Within ML-r2SCAN+rVV10, ZrF4·3H2O (P-1) is found to have an effective mass of holes of 17 m0.

Within ML-r2SCAN meta-GGA, a neutral P vacancy in Li5SnP3 (C2/c) (P-rich) is found to have a defect formation energy of 1.5 eV.

Within ML-r2SCAN meta-GGA, CaZnSiN4·H2N (Cc) is found to have a static dielectric constant ε0 of 9.

intermetallic Nb4Al (P1) was studied in ML-r2SCAN meta-GGA, where its bulk modulus K equals 164 GPa.

amorphous Se0.61Sn0.33B0.06 was studied in ML-r2SCAN meta-GGA (remark: a learned potential made the glass), where its static dielectric constant equals 21.

Within ML-r2SCAN meta-GGA, the (001) surface of CdPdF4 (P21/c) is found to have an ionization energy of 6.8 eV.

Within ML-r2SCAN+U, Fe2 Ga1 K1 O12 Se4 (Cm) is found to have a bulk modulus K of 62 GPa.

Within ML-r2SCAN+rVV10, amorphous C41Si32H27 at 2.269 g/cm³ (remark: a learned potential made the glass) is found to have a Young's modulus of 175 GPa.

Within ML-r2SCAN+rVV10, Fe(110) on TiO2-ended SrTiO3(001) (cubic perovskite structure) (remark: this method failed a lab check) is found to have a reversible work per unit area to separate the interface into two free surfaces of 2.0 J/m2.

Within ML-r2SCAN meta-GGA, Ni11Sb (nickel antimonide) (P4/nmm) is found to have a rigidity modulus of 85 GPa.

I4/mcm TiSb2(112) on Pca21 ZrO2(100) was studied in ML-r2SCAN+rVV10 (remark: this method failed a lab check), where its work per unit area to separate the interface into two free surfaces equals 1.1 J/m2.

the ZrN(100)/ML antimonene junction was studied in ML-r2SCAN+rVV10, where its work of adhesion W_adh for rigid separation equals 1.4 J/m2.